Estimated by a model fitted to DFT

wurtzite aluminum nitride in P6₃mc, Ag incorporated on the Al sublattice next to C in an interstitial position (Ag_Al–Cᵢ) by surrogate hybrid DFT (HSE06) => binding energy Eb (Fermi energy at the valence band edge, positive = bound) 1.33 eV
cubic Y2O3 in Ia-3, interstitial N next to interstitial Na by surrogate hybrid DFT (HSE06) => binding energy Eb (neutral pair from neutral constituents, positive = bound) 3.35 eV
4H-silicon carbide, Mg incorporated on the Si sublattice next to F in an interstitial position (Mg_Si–Fᵢ) by ML-hybrid DFT (HSE06) => binding energy Eb (neutral pair from neutral constituents, positive = bound) 3.21 eV
zincite (zinc(II) oxide), F incorporated on the O sublattice next to Ti incorporated on the Zn sublattice (F_O–Ti_Zn) by ML-estimated hybrid DFT (HSE06) (remark: shallow levels aren't counted) => transition level ε(+3/+2) measured from the VBM 1.77 eV